amorphous TiBaO$_{x}$ (Ti:Ba = 71:29)
functional: ML-r2SCAN+rVV10
remark: a learned potential made the glass
energy of formation from the elements: -3.39 eV per atom

amorphous LaTaO$_{x}$ (La:Ta = 69:31)
functional: ML-r2SCAN+rVV10
remark: a learned potential made the glass
energy of formation from the elements: -3.58 eV per atom

amorphous HfTaLaAlO$_{x}$ (Hf:Ta:La:Al = 34:30:30:6)
functional: ML-r2SCAN+rVV10
remark: a learned potential made the glass
energy of formation from the elements: -3.53 eV per atom

amorphous In93Sb7 oxide
functional: ML-r2SCAN+rVV10
remark: a learned potential made the glass
energy of formation from the elements: -1.77 eV per atom